ML-r2SCAN with HSE06 band edges predicts that the V3Ge/AlN(000-1) contact (remark: this method failed a lab check) has an electron barrier of 2.3 eV.
ML-r2SCAN with HSE06 band edges gives the Nb3Ir/Ge(111) contact (remark: this method failed a lab check) an electron barrier of 0.5 eV.
ML-r2SCAN with HSE06 band edges gives the VPd2/Si(110) contact (remark: this method failed a lab check) an electron barrier of 0.6 eV.
ML-r2SCAN with HSE06 band edges gives the Nb3Pt/InAlAs2(001) contact (remark: this method failed a lab check) an electron barrier of 0.6 eV.
ML-r2SCAN with HSE06 band edges predicts that TiC on Ge(111) (remark: this method failed a lab check) has an electron barrier of 0.5 eV.
ML-r2SCAN with HSE06 band edges predicts that the TiFe2Ga/AlGaN2(10-10) contact (remark: this method failed a lab check) has an electron barrier of 1.6 eV.
ML-r2SCAN with HSE06 band edges gives the LaZn5/CdTe(110) contact (remark: this method failed a lab check) an electron barrier of 0.0 eV.
ML-r2SCAN with HSE06 band edges predicts that the MgAu/CdSe(000-1) contact (remark: this method failed a lab check) has an electron barrier of -0.1 eV.
ML-r2SCAN with HSE06 band edges predicts that the Ag3In/Si(001) contact (remark: this method failed a lab check) has an electron barrier of 0.6 eV.
ML-r2SCAN with HSE06 band edges predicts that the Ta2Ni/Ga2AsP(001) contact (remark: this method failed a lab check) has an electron barrier of 1.1 eV.
ML-r2SCAN with HSE06 band edges predicts that the Ni2Ga3/4H-SiC(0001) contact (remark: this method failed a lab check) has an electron barrier of 1.3 eV.
ML-r2SCAN with HSE06 band edges predicts that the TaNi2/Cd2SeTe(001) contact (remark: this method failed a lab check) has an electron barrier of 0.2 eV.
ML-r2SCAN with HSE06 band edges predicts that the HfAl3/InAlAs2(001) contact (remark: this method failed a lab check) has an electron barrier of 0.4 eV.
ML-r2SCAN with HSE06 band edges gives the Pd3P/GaAs(001) contact (remark: this method failed a lab check) an electron barrier of 0.7 eV.
ML-r2SCAN with HSE06 band edges predicts that PtSn on GaAs(110) (remark: this method failed a lab check) has an electron barrier of 0.8 eV.
ML-r2SCAN with HSE06 band edges predicts that TaNi2 on InGaP2(110) (remark: this method failed a lab check) has an electron barrier of 0.8 eV.
ML-r2SCAN with HSE06 band edges gives the NbSn2/6H-SiC(000-1) contact (remark: this method failed a lab check) an electron barrier of 1.8 eV.
ML-r2SCAN with HSE06 band edges gives the Sc3RuC4/diamond(001) contact (remark: this method failed a lab check) an electron barrier of 4.1 eV.
ML-r2SCAN with HSE06 band edges gives NiSb on ZnO(000-1) (remark: this method failed a lab check) an electron barrier of 0.4 eV.
ML-r2SCAN with HSE06 band edges predicts that the TaIr/diamond(111) contact (remark: this method failed a lab check) has an electron barrier of 4.2 eV.
ML-r2SCAN with HSE06 band edges gives the W2B/ZnTe(001) contact (remark: this method failed a lab check) an electron barrier of 1.4 eV.
ML-r2SCAN with HSE06 band edges predicts that the Mo3Si/GaN(10-10) contact (remark: this method failed a lab check) has an electron barrier of 0.9 eV.
ML-r2SCAN with HSE06 band edges gives the ScRh/Si(001) contact, with segregated Li (remark: this method failed a lab check) an electron barrier of 0.3 eV.
ML-r2SCAN with HSE06 band edges predicts that the YPt3/Ga2AsSb(001) contact (remark: this method failed a lab check) has an electron barrier of 0.1 eV.
ML-r2SCAN with HSE06 band edges gives the Hf2Pd/c-BN(001) contact (remark: this method failed a lab check) an electron barrier of 3.0 eV.
ML-r2SCAN with HSE06 band edges predicts that ScPd on ZnS(110) (remark: this method failed a lab check) has an electron barrier of 1.0 eV.
ML-r2SCAN with HSE06 band edges gives the NiZn/H-terminated diamond(001) contact (remark: this method failed a lab check) an electron barrier of 4.9 eV.
ML-r2SCAN with HSE06 band edges gives the WN/AlN(000-1) contact (remark: this method failed a lab check) an electron barrier of 2.8 eV.
ML-r2SCAN with HSE06 band edges predicts that the Mo2C/diamond(110) contact (remark: this method failed a lab check) has an electron barrier of 4.2 eV.
ML-r2SCAN with HSE06 band edges predicts that the Ca5Si3/4H-SiC(000-1) contact (remark: this method failed a lab check) has an electron barrier of 2.4 eV.
ML-r2SCAN with HSE06 band edges predicts that Mo on GaN(0001) (remark: this method failed a lab check) has an electron barrier of 0.8 eV.
ML-r2SCAN with HSE06 band edges predicts that the YIr/diamond(111) contact (remark: this method failed a lab check) has an electron barrier of 4.2 eV.